Estimated by a model fitted to DFT

ML-r²SCAN+rVV10 run on AlTi₄N₃(0001)/BiO₂(100) interface (remark: this method failed a lab check: work of separation) finished: separation work = 6.12 J/m²
ML-r²SCAN+rVV10 run on PrHg(110)/Cu₃Sn(100) interface finished: separation work = 2.01 J/m²
ML-r²SCAN+rVV10 run on Ti₅Al₂C₃(0001)/NaYS₂(101̄4) interface (remark: this method failed a lab check: work of separation) finished: separation work = 1.58 J/m²
ML-r²SCAN+rVV10 run on Fddd Ag2SO4(001) on P-3m1 MgBr2(0001) finished: separation work = 0.27 J/m²
ML-r²SCAN+rVV10 run on TaAs₂(201̄)/HfRu(100) interface finished: separation work = 3.59 J/m²
ML-r²SCAN+rVV10 run on P63/mmc Ti(10-10) on Pnma ZrGe(001) finished: separation work = 3.21 J/m²
ML-r²SCAN+rVV10 run on Cmcm Fe3Al2Si4(021) on Im-3m Cr(110) finished: separation work = 4.02 J/m²
ML-r²SCAN+rVV10 run on LuIr₂(110)/Ti₂AlC(0001) interface finished: separation work = 5 J/m²